Surrogate-model predictions for known or invented materials (not first-principles results).

When orthorhombic BiPtAu in Pnma is calculated with ML-r2SCAN, the imaginary part of the dielectric constant due to interband transitions at 5 eV is 7.81.
When CaZn2Co in Fm-3m is calculated with ML-r2SCAN, the imaginary part of the dielectric constant due to interband transitions at 5 eV is 5.10.
When Ba3Pt4Sn2 in C2/m is calculated with ML-r2SCAN, the imaginary part of the dielectric constant due to interband transitions at 5 eV is 5.65.
When cubic Sc3GeC in Pm-3m is calculated with ML-r2SCAN, the imaginary part of the dielectric constant due to interband transitions at 5 eV is 9.4.
We ran ML-r2SCAN on orthorhombic AuPt3CaBa5 in Pmma and found that its imaginary part of the dielectric constant due to interband transitions at 5 eV is 4.96.
When rhombohedral GaNiCo2Ti4 in R-3m is calculated with ML-r2SCAN, the imaginary part of the dielectric constant due to interband transitions at 5 eV is 9.5.
When hexagonal Mo3Sc3AsP2 in P-62m is calculated with ML-r2SCAN, the imaginary part of the dielectric constant due to interband transitions at 5 eV is 9.7.
When tetragonal CoZr10Sb5 in I422 is calculated with ML-r2SCAN, the imaginary part of the dielectric constant due to interband transitions at 5 eV is 10.9.
We ran ML-r2SCAN on Sc2Au2Bi in P4/mbm and found that its imaginary part of the dielectric constant due to interband transitions at 5 eV is 7.14.
When rhombohedral TiInO2 in R-3m is calculated with ML-r2SCAN, the imaginary part of the dielectric constant due to interband transitions at 5 eV is 3.06.
When monoclinic YAg2Sr2 in C2/m is calculated with ML-r2SCAN, the imaginary part of the dielectric constant due to interband transitions at 5 eV is 2.98.
When monoclinic SnPd4Mg in C2/m is calculated with ML-r2SCAN, the imaginary part of the dielectric constant due to interband transitions at 5 eV is 5.95.